Approximate values: calculated results with some random noise added.

Result for a F–Al defect pair (F(O)–Al(Hf)) in orthorhombic HfO2 (Pca2_1, no. 29), approximate r2SCAN level, lowest energy found relative to the nearest pair (charge 0, 3.26 Å apart): about 0.37 eV.
The lowest energy found relative to the nearest pair (charge +2, 4.78 Å apart) that approximate r2SCAN assigns to a vacancy–Ga defect pair (V(O)–Ga(In)) in bixbyite In2O3 (Ia-3, no. 206) is 0.6 eV.
The lowest energy found relative to the nearest pair (charge -1, 5.35 Å apart) obtained with approximate r2SCAN for Al on Y's site next to Ca on Y's site in cubic Y2O3 (Ia-3) is about 0.05 eV.
As for a Sc–F defect pair (Sc(Ga)–F(N)) in GaN, the lowest energy found relative to the nearest pair (charge +2, 3.73 Å apart) with approximate r2SCAN comes out at 0.04 eV.
